In place of calculations or measurements, all entries below give a machine-learned model's estimate of what the named method would yield. Some random noise has been added.

Question: For a single Ag atom replacing Ge and a substitutional Se atom in adjacent positions in the germanium lattice (remark: all defects neutral), what is the binding energy in ML-HSE06? Answer: about 2.1 eV.
ML-HSE06 puts the capture energy (drop in energy on adding one neutral interstitial to the neutral cluster) for a vacant site bordered by two Sn in substitutional positions in Ge after capturing an extra Ru atom between lattice sites at 2.73 eV.
For the stepwise interstitial binding energy for the complex formed when the W_i defect joins a complex of one vacancy and two B on adjoining lattice sites in Si (Fd-3m) (remark: all defects neutral), the ML-HSE06 value is 3.9 eV.
ML-HSE06 interstitial trapping energy for the vacancy-dopant cluster Al2V in Ge (Fd-3m) with the Cr interstitial attached (remark: all defects neutral): about 2.79 eV.
ML-HSE06 neutral-pair binding energy for Ta at an interstitial site and La occupying one Ge site on neighbouring sites in germanium: about 2.5 eV.
In this work, the defect-pair binding energy (all species neutral, positive for attraction) for Si with a single Ta interstitial sitting right next to one Te atom in place of a host Si atom at the ML-HSE06 level is about 0.36 eV.
The entry for the Al_i defect held at a vacant site bordered by two N in substitutional positions in germanium records the ML-HSE06 trap binding energy (last interstitial only, all species neutral, positive if trapped) as 5.1 eV.
